Estimates, from a fitted model

For each compound: ML-estimated elastic stiffness c_33 [GPa]; ML-estimated formation enthalpy [eV/atom]
O$_{3}$PbZn, 190, -1.27
B2Rh (P6222), 586, -0.26
ScNi2B2N (I4/mmm), 330, -0.80
NaNiO$_{4}$P, 180, -2.23
Li$_{5}$Si$_{3}$, 77, -0.24
ZrCd, 120, -0.18
Mn4ZnF10, 150, -2.89
Gd$_{1.84}$Sc$_{0.16}$ReO$_{5}$, 250, -3.05
MnSn, 140, -0.09
CHoP$_{2}$Rh$_{2}$, 310, -0.85
K$_{0.9}$Rb$_{0.1}$NiBr$_{3}$, 39, -1.24
BaH$_{2}$S$_{2}$, 35, -1.14
S$_{2}$Te, 67, 0.00
AsInO$_{4}$, 160, -1.69
CrNiO$_{2}$, 470, -1.70
YMn2B2C, 280, -0.51